Estimates for ideal, clean interfaces

According to estimated r2SCAN+rVV10, P4/mbm Ta3B2(111) on Fm-3m Th(100) has a work of separation of 3.5 J/m^2.
According to estimated r2SCAN+rVV10, Pm-3m VTc(111) on P21/c Ba2Bi2O5(10-1) (remark: this method failed a lab check: work of separation) has a work of separation of 2.7 J/m^2.